Machine-learning estimates for materials that may not exist.

According to ML-r2SCAN+rVV10, Tl(0001) in contact with ZnO(101̄0) (remark: this method failed a lab check) has a W_sep of 0.84 J/m2.
At the ML-r2SCAN with HSE06 band edges level, a native Sr interstitial in rhombohedral O9 Sb2 Sr1 Ta2 [R32, no. 155] (under the most favorable growth conditions for the defect) (remark: further charges may be stable) shows a formation energy for EF in the middle of the band gap of 1.49 eV.
According to ML-r2SCAN, a (023)-oriented surface of monoclinic P1 Pd5 [C2/m, no. 12] has a γ_surf of 1.40 J/m2.
According to ML-r2SCAN, an Al₃Be/a-HfO₂ stack (remark: a learned potential made the glass; this method failed a lab check) has a metal gate effective work function of 3.48 eV.
At the ML-r2SCAN+rVV10 with HSE06 band edges level, interstitial Se in Cs2Li2TeSe [P4mm] (in the growth that favours it most) (remark: further charges may be stable) shows a formation energy for EF in the middle of the band gap of 1.36 eV.
At the ML-r2SCAN level, CaPtIrO6 [P-31c] shows an electron effective mass m* of 6.8 m₀.
According to ML-r2SCAN+rVV10, monoclinic Cd1 I4 K2 [P2₁, no. 4] has a heat of formation of -1.26 eV atom⁻¹.
According to ML-r2SCAN+rVV10, trigonal Ba1 S3 Sr2 [P3̄m1, no. 164] has a heat of formation of -2.47 eV atom⁻¹.
At the ML-r2SCAN with HSE06 band edges level, F on O's site in GeO2 [Pbcn] (in the growth that favours it most) (remark: further charges may be stable) shows a formation energy for EF in the middle of the band gap of -0.58 eV.
According to ML-r2SCAN+rVV10, Y(0001) in contact with YPO₄(100) (remark: this method failed a lab check) has a W_sep of 1.24 J/m2.
At the ML-r2SCAN with HSE06 band edges level, interstitial Cu in orthorhombic indium trifluoride [Cmcm, no. 63] (under the most favorable growth conditions for the defect) (remark: further charges may be stable) shows a formation energy for EF in the middle of the band gap of -0.29 eV.
According to ML-r2SCAN, tetragonal B4 Ni1 U1 [I4/mmm, no. 139] (remark: without LO-TO splitting) has a top zone-centre optical mode of 1067 cm⁻¹.
According to ML-HSE06, a F-for-O substitution in monoclinic barium aluminum oxide [P2₁/c, no. 14] (remark: further charges may be stable) has an ε(+/0) − Ev of 5.38 eV.
At the ML-r2SCAN level, the Ti–Zr antisite pair in trigonal N4 Sn8 Ti2 Zr9 [P3̄m1, no. 164] (charge: 0) shows a defect formation energy E_form of a closely spaced antisite pair of 0.05 eV.
At the ML-r2SCAN level, dilute-limit Na incorporation in hexagonal titanium [P6₃/mmc, no. 194] shows a heat of solution with respect to the pure elemental solute of 2.01 eV.
At the ML-r2SCAN+rVV10 level, a Ni₃Sn₄(100)/Ru₇B₃(101̄0) junction (remark: this method failed a lab check) shows a W_sep of 3.83 J/m2.
At the ML-r2SCAN+U level, ZnNi3O4 [Pm-3m] shows a mh* of 1.11 m₀.
At the ML-r2SCAN+rVV10 level, a-Si₀.₇B₀.₁₆Ca₀.₁₄O₁.₄₅₄N₀.₂₁₇ (remark: a learned potential made the glass) shows a Young modulus of 72 GPa.
According to ML-HSE06, orthorhombic Ni1 O6 Si1 Y2 [Pca2₁, no. 29] has an optical permittivity ε_opt of 3.58.
At the ML-r2SCAN level, WReC2 [Imm2] shows a modulus of elasticity in shear of 249 GPa.
At the ML-r2SCAN+rVV10 level, K8SnSb4 [Fd-3m] (remark: without LO-TO splitting) shows a top zone-centre optical mode of 167 cm⁻¹.
At the ML-r2SCAN level, S in Al at 600 K shows a segregation free energy at grain boundaries (ΔF_seg) of -1.05 eV.
At the ML-r2SCAN with HSE06 band edges level, a CrGe contact to AlN(0001) (remark: this method failed a lab check) shows a barrier height ΦBn of 2.28 eV.
According to ML-r2SCAN, triclinic Cs3 F15 Rb6 Y2 [P1̄, no. 2] (remark: without LO-TO splitting) has a top zone-centre optical mode of 436 cm⁻¹.